Machine-learning estimates (not first-principles results).

Formula  Symmetry  Case  Method  Defect formation energy E_form of a closely spaced antisite pair [eV]
cubic In4Sb3As  P-43m, no. 215  paired As-on-Sb and Sb-on-As antisites, charge: 0  ML-r²SCAN+rVV10  -0.13
W7Nb  Im-3m  Nb and W on each other's sites, charge: 0  ML-r2SCAN  -0.04
orthorhombic Mg4Ra3O7  Immm, no. 71  paired Ra-on-Mg and Mg-on-Ra antisites, charge: 0  ML-r2SCAN  2.86
rhombohedral Cu4MgSc2Y  R-3m, no. 166  paired Mg-on-Cu and Cu-on-Mg antisites, charge: 0  ML-r2SCAN  0.54
triclinic MoZrCa2O6  P-1, no. 2  paired Ca-on-Zr and Zr-on-Ca antisites, charge: 0  ML-r²SCAN+U  1.31
Zr6InC  Pmmm  Zr and In on each other's sites, charge: 0  ML-r2SCAN  1.34
tetragonal TiZrSi  P4/nmm, no. 129  paired Si-on-Zr and Zr-on-Si antisites, charge: 0  ML-r2SCAN  4.75
cubic Bi2Te2O7  Fd-3m, no. 227  paired Te-on-Bi and Bi-on-Te antisites, charge: 0  ML-r2SCAN  0.72
orthorhombic TlRbSbF5  Cmcm, no. 63  paired Sb-on-Rb and Rb-on-Sb antisites, charge: 0  ML-r2SCAN  1.54
orthorhombic V2Te2O9  Fdd2, no. 43  paired Te-on-V and V-on-Te antisites, charge: 0  ML-r2SCAN  1.92
Hf2FeTa  Fm-3m  Hf and Fe on each other's sites, charge: 0  ML-r2SCAN  1.25
antiperovskite Cr3AsN  -  paired As-on-Cr and Cr-on-As antisites, charge: 0  ML-r2SCAN  4.03
hexagonal NbSi2  P6422, no. 181  paired Si-on-Nb and Nb-on-Si antisites, charge: 0  ML-r2SCAN  4.94
orthorhombic Mo3Ga2N6  Cmcm, no. 63  paired Mo-on-Ga and Ga-on-Mo antisites, charge: 0  ML-r2SCAN  2.76
orthorhombic VSi2  Fddd, no. 70  paired Si-on-V and V-on-Si antisites, charge: 0  ML-r2SCAN  3.97
orthorhombic Cu4K4Cs7BP6  Pnna, no. 52  paired B-on-Cs and Cs-on-B antisites, charge: 0  ML-r2SCAN  3.66
orthorhombic PdMo3C3  Cmcm, no. 63  paired Mo-on-Pd and Pd-on-Mo antisites, charge: 0  ML-r2SCAN  1.88
triclinic MnSi  P-1, no. 2  paired Si-on-Mn and Mn-on-Si antisites, charge: 0  ML-r2SCAN  2.51
rhombohedral Mo2Ta2O11  R-3m, no. 166  paired Ta-on-Mo and Mo-on-Ta antisites, charge: 0  ML-r²SCAN+rVV10  1.88
orthorhombic Ga3NiY  Cmmm, no. 65  paired Ga-on-Ni and Ni-on-Ga antisites, charge: 0  ML-r2SCAN  0.81
orthorhombic MnSrSi  Pnma, no. 62  paired Mn-on-Si and Si-on-Mn antisites, charge: 0  ML-r2SCAN  2.34
CaSF  Cmce  F and Ca on each other's sites, charge: 0  ML-r2SCAN  4.72
tetragonal Pt2YBa2  P4322, no. 95  paired Ba-on-Y and Y-on-Ba antisites, charge: 0  ML-r2SCAN  0.57
YCrSe3  Pnma  Cr and Y on each other's sites, charge: 0  ML-r2SCAN  2.42